Estimated by a model fitted to DFT

Formula, Symmetry, System, Method, Remark, Result
bixbyite Y2O3, -, Mg_Y substitution next to an O_i interstitial, surrogate HSE06, shallow levels aren't counted, ε(-1/-3) referenced to the valence band edge 2.48 eV
4H-SiC, P63mc, substitutional P on the C site in the first coordination shell of a single Na interstitial, ML-predicted HSE06, shallow levels aren't counted, +2/0 thermodynamic level (from VBM) 2.95 eV
wurtzite GaN, -, first-neighbour pair formed by Al at a site normally held by Ga and the Ba-on-Ga substitution, ML-HSE06, shallow levels aren't counted, 0/-1 thermodynamic level (from VBM) 1.05 eV
bulk 2H-MoS2, -, nearest-neighbour configuration of Zn occupying one Mo site and the C-on-Mo substitution, estimated HSE06, shallow levels aren't counted, ε(-1/-2) − E_V 0.58 eV